Estimates, from a fitted model

# ML-estimated energy of formation [eV/atom]; ML-estimated linear thermal expansion coefficient [ppm/K]; ML-estimated shear modulus [GPa]; ML-estimated thermal conductivity [W/m·K]; ML-estimated volume per atom V₀ [Å³]
Ba4TiSb4O16: -2.5 9.9 51 1.56 14.74
Rh2Sr5: -0.20 23.1 11 6.1 34.9
Se3O8: -0.57 31.9 10 2.33 15.83
ScBr: -1.5 21.3 21 2.31 25.0
ScH3P3I6: -0.46 26.2 6.1 1.07 30.3
WAg4S5: -0.31 14.8 9 0.477 22.8
Se5Pt13S9: -0.38 6.4 32 10.1 19.12
MnBaK2S4: -1.4 20.5 14 1.16 27.0